{"compound": "TiZrOx glass (Ti:Zr = 82:18)", "method": "ML-r2SCAN+rVV10", "remark": "a learned potential made the glass", "formation energy [eV/atom]": -3.4}